{"compound": "interface of β-Al1.25Ga0.75O3 with β-Al1.5Ga0.5O3, pseudomorphic on β-Al0.5In0.5GaO3(−201)", "method": "an ML model of a dielectric-dependent hybrid with spin–orbit coupling", "remark": "this method failed a lab check", "electron barrier from the first layer into the second [eV]": 0.17}
{"compound": "MgTi4Nb6Sn4C8", "space_group": "R-3m", "method": "ML-r2SCAN", "formation energy [eV/atom]": -0.65}